Machine-learning estimates for real and hypothetical materials (not simulated directly)

## PtTiMo2 (Pmmm, No. 47)
ML-DFT (r2SCAN) results
estimated band gap: 0.00 eV

## Mo4Cu33Fe11C16 (I4/mmm, No. 139)
ML-DFT (r2SCAN) results
estimated band gap: 0.00 eV

## PtPdBiFe (Cmcm, No. 63)
ML-DFT-PBEsol results
estimated band gap: 0.00 eV

## Ag2Cu3In3Li4Br12 (P-1, No. 2)
ML-r²SCAN+rVV10 results
estimated band gap: 1.81 eV